Predictions of a model fitted to DFT:

Within ML-r2SCAN+rVV10, Y6PdO5 (C2/m) is found to have a compression modulus of 131 GPa.

Within ML-HSE06 with spin–orbit coupling, the HgCdS (Hg fraction 0.3125)/InP heterojunction (substrate: InAs(001)) (remark: this method failed a lab check) is found to have a valence-band offset (first layer minus the second layer) of -0.54 eV.